monoclinic Ba<sub>2</sub>Pd<sub>6</sub>AlGa (space group C2/m, #12) / ML-r2SCAN / predicted band gap E<sub>g</sub> 0.00 eV